Output of a DFT surrogate (not simulated directly).

We ran ML-r2SCAN meta-GGA on AgMg₂InTe₄ [I4̄2m, #121] and found that its electronic permittivity by r2SCAN is 6.65. We ran ML-HSE06 hybrid DFT on EuBi₂O₄I [Ibam, #72] and found that its electronic permittivity is 5.74. We ran ML-r2SCAN meta-GGA on LaTiCrSnCl₁₂ [P1, #1] and found that its electronic permittivity by r2SCAN is 3.83. We ran ML-HSE06 hybrid DFT on Cu₂MoO₄ [Fddd, #70] and found that its electronic permittivity is 4.57. We ran ML-r2SCAN meta-GGA on HfSi2O6 [P212121] and found that its electronic permittivity is 2.82. When Ba₃GaN₃ [P4/mmm, #123] is calculated with ML-r2SCAN meta-GGA, the electronic permittivity is 6.75. We ran ML-HSE06 hybrid DFT on Cu4SiO4(IrO3)Cl2 [P21/m] and found that its electronic permittivity is 4.20. When Hg₆Pb₄CO₉ [P1̄, #2] is calculated with ML-HSE06, on the structure from r2SCAN+U, the electronic permittivity is 5.58. We ran ML-r2SCAN and r2SCAN+rVV10 on Sr₃TeSe₂ [P3̄m1, #164] and found that its electronic permittivity is 4.96. We ran ML-r2SCAN meta-GGA on Ba₅Si₂Sb₆ [P2₁2₁2₁, #19] and found that its electronic permittivity by r2SCAN is 11.2. We ran ML-HSE06 hybrid DFT on Ag2MgSiSeS3 [Cm] and found that its electronic permittivity is 5.24. When MgGa₄Al₇Ta₃O₂₄ [Cm, #8] is calculated with ML-r2SCAN meta-GGA, the electronic permittivity is 3.93. When CsFeSi₂O₆ [P1, #1] is calculated with ML-HSE06 hybrid DFT, the electronic permittivity is 2.61. We ran ML-HSE06 hybrid DFT on BaZnSb₂O₅ [I4̄c2, #120] and found that its electronic permittivity is 4.02. When β-KCeF₄ is calculated with ML-r2SCAN+U and HSE06, the electronic permittivity is 2.29. When In₃TaSe₄ [I4̄3m, #217] is calculated with ML-r2SCAN meta-GGA, the electronic permittivity by r2SCAN is 8.5.